Rough figures, taken from calculations and perturbed at random

With approximate HSE06, we obtain for a carbon dopant on an oxygen site complexed with a tantalum dopant on a hafnium site in o-HfO2 (space group Pca21) an ε(3+/-) − Ev of 2.75 eV.